Predictions of a model fitted to DFT for real and hypothetical materials.

* TaPd2Zn [P4/mmm, #123]: ML-r²SCAN ρ × λ (worst axis) 11.8 ×10⁻¹⁶ Ω m²
* NbFeB4 [P6/mmm, #191]: ML-r²SCAN ρ × λ (worst axis) 39.3 ×10⁻¹⁶ Ω m²
* Cu5HfPd4 [P4/mmm, #123]: ML-r²SCAN ρ × λ (worst axis) 26.1 ×10⁻¹⁶ Ω m²
* In2RhGa [P6_3/mmc, #194]: ML-r²SCAN ρ × λ (worst axis) 20.8 ×10⁻¹⁶ Ω m²
* Y5Ta4Sn [P4/mmm, #123]: ML-r²SCAN ρ × λ (worst axis) 55 ×10⁻¹⁶ Ω m²
* Nb2IrPt5 [Amm2, #38]: ML-r²SCAN ρ × λ (worst axis) 24.8 ×10⁻¹⁶ Ω m²
* ordered Ni3Cd0.5Zn0.5B2 [P6_422, #181]: ML-r²SCAN ρ × λ (worst axis) 32.2 ×10⁻¹⁶ Ω m²
* Ti2PdB2Ga2 [R-3m]: ML-r²SCAN ρ × λ (worst axis) 28.9 ×10⁻¹⁶ Ω m²
* Mg2Cu3Zn2 [C2/m, #12]: ML-r²SCAN ρ × λ (worst axis) 11.5 ×10⁻¹⁶ Ω m²
* TiV2B2 [P4/mbm]: ML-r²SCAN ρ × λ (worst axis) 11.8 ×10⁻¹⁶ Ω m²
* Ca2CuIn4B4 [Fmmm, #69]: ML-r²SCAN ρ × λ (worst axis) 30.1 ×10⁻¹⁶ Ω m²
* BaFe4C2 [Cmmm, #65]: ML-r²SCAN ρ × λ (worst axis) 62 ×10⁻¹⁶ Ω m²
* FeIrTe4 [P2_1/c, #14]: ML-r²SCAN ρ × λ (worst axis) 60 ×10⁻¹⁶ Ω m²
* Mg8Zn2Ga3 [Cmmm]: ML-r²SCAN ρ × λ (worst axis) 19.5 ×10⁻¹⁶ Ω m²
* V5Pt6Ge [Immm, #71]: ML-r²SCAN ρ × λ (worst axis) 35.0 ×10⁻¹⁶ Ω m²
* TaNiRuIr [Pmmm, #47]: ML-r²SCAN ρ × λ (worst axis) 13.1 ×10⁻¹⁶ Ω m²
* BaCuBi3 [Pmn2_1, #31]: ML-r2SCAN+rVV10 ρ × λ (worst axis) 29.7 ×10⁻¹⁶ Ω m²
* Ta2FeCr [P4/mmm, #123]: ML-r²SCAN ρ × λ (worst axis) 14.6 ×10⁻¹⁶ Ω m²
* Sm2Ga14Pt3Au15 [P4/mmm]: ML-r²SCAN ρ × λ (worst axis) 26.6 ×10⁻¹⁶ Ω m²
* Zr2IrCu16 [R3m]: ML-r²SCAN ρ × λ (worst axis) 17.6 ×10⁻¹⁶ Ω m²
* Ti6Cr5Te3MoPt3 [Cmmm, #65]: ML-r²SCAN ρ × λ (worst axis) 73 ×10⁻¹⁶ Ω m²
* Al2CoCuMo8 [C2/m, #12]: ML-r²SCAN ρ × λ (worst axis) 26.1 ×10⁻¹⁶ Ω m²
* La8Cu5As6Se5 [P2_12_12, #18]: ML-r2SCAN+rVV10 ρ × λ (worst axis) 266 ×10⁻¹⁶ Ω m²
* Eu6SbTe2Ho3 [C2/m, #12]: ML-r2SCAN+rVV10 ρ × λ (worst axis) 121 ×10⁻¹⁶ Ω m²